amorphous Al54Ge30Sn11Ga5 oxide; ML-r2SCAN+rVV10 (remark: a learned potential made the glass); Young's modulus: 126 GPa
melt-quenched amorphous Zn$_{0.09}$As$_{0.07}$Se$_{0.84}$; ML-r2SCAN+rVV10 (remark: a learned potential made the glass); Young's modulus: 14.9 GPa
a-Fe$_{0.68}$Mg$_{0.09}$B$_{0.23}$; ML-r2SCAN meta-GGA (remark: a learned potential made the glass; the modulus is about 15% above a fully relaxed glass's); Young's modulus: 157 GPa
amorphous Hf91Mg9 oxide; ML-r2SCAN+rVV10 (remark: a learned potential made the glass); Young's modulus: 151 GPa